Surrogate-model predictions

Within ML-estimated r2SCAN+rVV10, Cu3Au-type PaIr₃(100) deposited on fcc Au(100) is found to have a W_sep of 3.61 J/m^2.

Within ML-estimated r2SCAN+rVV10, bcc K(110) deposited on C49 ZrSi₂(001) is found to have a W_sep of 0.83 J/m^2.

Pnnm CrB4(001) on P63mc ZnO(10-10) was studied in ML-estimated r2SCAN+rVV10 (remark: this method failed a lab check: work of separation), where its W_sep equals 2.16 J/m^2.

Im-3m Ta(110) on Pnma PtGe(101) was studied in ML-estimated r2SCAN+rVV10, where its W_sep equals 4.3 J/m^2.